Neural-network predictions for materials that may not exist.

Cs2SrZn2O4 [C2/m] was studied in ML-r2SCAN+SOC, where its r2SCAN band gap with spin-orbit coupling equals 2.57 eV.